Estimates for ideal, clean interfaces

Crystal, Method, Remark, Ideal work of separation [J m-2]
Pm-3m Ti3InN(100) on Fm-3m ThN(100), surrogate r2SCAN+rVV10, -, 2.3
P63/mmc Ru(0001) on Pm-3m MgAg(100), surrogate r2SCAN+rVV10, -, 3.03
cubic Y2C3 (100) deposited on cubic CdS (100), surrogate r2SCAN+rVV10, this method failed a lab check: work of separation, 2.21
cubic VN (100) deposited on tetragonal InPS4 (100), surrogate r2SCAN+rVV10, this method failed a lab check: work of separation, 0.54
cubic LaSn3 (100) deposited on cubic ZrMo2 (100), surrogate r2SCAN+rVV10, -, 3.31
orthorhombic NiSb2 (010) deposited on tetragonal MnPd (110), surrogate r2SCAN+rVV10, -, 2.11
tetragonal FeNi (001) deposited on tetragonal TaO2 (101), surrogate r2SCAN+rVV10, -, 3.3
trigonal Ti2O (10-10) deposited on orthorhombic SiSe2 (010), surrogate r2SCAN+rVV10, this method failed a lab check: work of separation, 2.76
cubic Ca (111) deposited on cubic AlAs (111)B, surrogate r2SCAN+rVV10, this method failed a lab check: work of separation, 1.98
orthorhombic CaAg (010) deposited on cubic HoTl (100), surrogate r2SCAN+rVV10, -, 1.63
Fm-3m TiC(100) on Fddd RuGa2(001), surrogate r2SCAN+rVV10, this method failed a lab check: work of separation, 2.38
tetragonal MnF2 (100) deposited on orthorhombic BiNbO4 (010), surrogate r2SCAN+rVV10, -, 0.3
cubic HoAs (100) deposited on orthorhombic Nb2B3 (010), surrogate r2SCAN+rVV10, -, 2.3
cubic Fe3Si (100) deposited on trigonal Sm2O2Se (01-11), surrogate r2SCAN+rVV10, this method failed a lab check: work of separation, 2.01
TiSi2 (111) [Fddd] deposited on orthorhombic HfGe2 (010), surrogate r2SCAN+rVV10, -, 2.55
W (110)–Zr-terminated orthorhombic perovskite-structured CaZrO3 (010) interface, surrogate r2SCAN+rVV10, this method failed a lab check: a work of adhesion's change between two substrates, 1.98
Pnnm RuSb2(010) on Fdd2 Ba3P4(110), surrogate r2SCAN+rVV10, -, 0.86
orthorhombic Pd3Te2 (110) deposited on hexagonal Pt2B (0001), surrogate r2SCAN+rVV10, -, 2.55
cubic BP (100) deposited on cubic ZnTe (100), surrogate r2SCAN+rVV10, -, 2.2
Pnma NiSi(001) on P6/mmm NbB2(0001), surrogate r2SCAN+rVV10, -, 4.4
tetragonal Cu2ZnSiTe4 (001) deposited on orthorhombic RuAs2 (101), surrogate r2SCAN+rVV10, -, 1.23
cubic TiC (100) deposited on cubic MgPd (111), surrogate r2SCAN+rVV10, -, 2.09
monoclinic LiTa3O8 (110) deposited on monoclinic MgWO4 (110), surrogate r2SCAN+rVV10, -, 1.3
cubic Rh (110) deposited on monoclinic Zn2V2O7 (021), surrogate r2SCAN+rVV10, this method failed a lab check: work of separation, 1.64
Pa-3 PdAs2(110) on Pm-3m TaIr3(100), surrogate r2SCAN+rVV10, -, 3.56
Cmcm VB(010) on Fm-3m RbF(100), surrogate r2SCAN+rVV10, this method failed a lab check: work of separation, 0.62
Au (111)–Si-terminated W5Si3-structured W5Si3 (110) interface, surrogate r2SCAN+rVV10, "this method has passed no lab check, and failed one on pairs that react", 2.28
Ir (001)–Mg-terminated cubic perovskite-structured KMgF3 (001) interface, surrogate r2SCAN+rVV10, this method failed a lab check: a work of adhesion's change between two substrates, 0.62
hexagonal Ni3N (0001) deposited on trigonal Ta2N (0001), surrogate r2SCAN+rVV10, -, 6.13
cubic YRh2 (100) deposited on cubic Cs (110), surrogate r2SCAN+rVV10, -, 1.01
cubic LaPt2 (100) deposited on cubic PtIn2 (111), surrogate r2SCAN+rVV10, -, 2.02
orthorhombic YSi (010) deposited on orthorhombic V6Si5 (011), surrogate r2SCAN+rVV10, -, 2.53